Estimates for ideal, clean interfaces

ML-estimated r2SCAN+rVV10 run on Im-3m Fe(111) on R32 Ni3Se2(10-11) finished: ideal work of separation = 2.11 J m⁻²